| Compound | Space group | Case | Functional | Remark | E(0/1-) - E<sub>VBM</sub> [eV] |
|---|---|---|---|---|---|
| YZn<sub>3</sub>N<sub>3</sub> | P6<sub>3</sub>/mmc, #194 | substitutional Zr impurity at the Y site (Zr<sub>Y</sub>) | ML-r2SCAN with HSE06 band edges | further charges may be stable | 2.07 |
| CdAlSbS | R3m, #160 | missing S atom (v<sub>S</sub>) | ML-r2SCAN+rVV10 with HSE06 band edges | further charges may be stable | 1.00 |
| Ba<sub>2</sub>AgSb | Fm-3m, #225 | substitutional F impurity at the Sb site (F<sub>Sb</sub>) | ML-r2SCAN+rVV10 with HSE06 band edges | further charges may be stable | 0.43 |
| CuMg2TlSe4 | I-42m | P on Se's site | ML-DD-RSH-CAM | further charges may be stable | 1.30 |
| 2H-silver aluminate | - | substitutional C impurity at the O site (C<sub>O</sub>) | ML-DFT-HSE06 | further charges may be stable | 2.24 |
| SrAu<sub>2</sub>O<sub>4</sub> | I4<sub>1</sub>/a, #88 | substitutional Cl impurity at the O site (Cl<sub>O</sub>) | ML-r2SCAN with HSE06 band edges | further charges may be stable | 2.76 |
| matlockite-type samarium oxychloride | - | substitutional Mg impurity at the Cl site (Mg<sub>Cl</sub>) | ML-DD-RSH-CAM | further charges may be stable; 4f levels left out | 5.88 |
| Ca<sub>2</sub>InPN<sub>4</sub> | P3m1, #156 | missing N atom (v<sub>N</sub>) | ML-DFT-HSE06 | further charges may be stable | 1.91 |
| ZnBeS<sub>2</sub> | Pna2<sub>1</sub>, #33 | native Zn interstitial (Zn<sub>i</sub>) | ML-r2SCAN with HSE06 band edges | further charges may be stable | 3.58 |
| zinc telluride | P6<sub>3</sub>mc, #186 | substitutional Al impurity at the Zn site (Al<sub>Zn</sub>) | ML-r2SCAN+rVV10 with HSE06 band edges | further charges may be stable | 2.10 |
| CuScSeS | C2/m, #12 | native S interstitial (S<sub>i</sub>) | ML-DD-RSH-CAM | further charges may be stable | 1.44 |
| AgCd<sub>2</sub>AlS<sub>4</sub> | I-42m, #121 | substitutional Co impurity at the Al site (Co<sub>Al</sub>) | ML-DD-RSH-CAM | further charges may be stable | 1.04 |